Estimates, from a fitted model

For each compound: ML-estimated band gap [eV]; ML-estimated bulk modulus B [gigapascals]
RbSrB5O9, 4.40 40.3
Nb2MgO4, 1.36 175
Cs2KYS3, 3.34 23.6
tellurium dichloride (TeCl2), 2.32 14.9
Ga1.8Fe0.2ZnS4, 2.90 57
Se0.98Te0.02, 1.82 14.7
copper(I) fluoride (CuF), 2.63 62
FeMnNaO4, 1.39 91
BN0.98Sb0.02, 4.98 221
La2.6Ca0.4Te4, 1.05 55
RuMgO3 (space group R-3), 0.56 174
Sr2TiMo0.9W0.1O6, 0.59 173
Ti5As2Cl6, 0.77 41.5
Al3Ag3S8Si, 3.20 48.8
TlNaS2, 2.09 28.2
Ba2TaScS6, 1.41 73
BaIn2Te3.4S0.6, 1.62 24.3
CuS2Br, 1.99 29.2
MgTlPS4, 2.85 25.7
SnRhCuSe4, 0.55 74
AlSe, 2.32 30.1
Zn1.9Sr0.1GeO4, 4.55 111
Rb0.08Cs0.92Ce2Ag3Te5, 1.06 29.6
AgH9O6IN2, 3.34 19.1
NaCoP0.25V0.75O4, 1.95 78
Hf0.29Zr0.71SiO4, 6.98 232
MoLu2MgO7, 2.96 138
CsBaMnO3F, 2.02 52
K2Zn3Te4, 2.52 24.0
Ga2Ge2O7, 4.93 116
HgEuGeS4, 2.35 41.4
Cr8La9Rb3O27, 2.87 142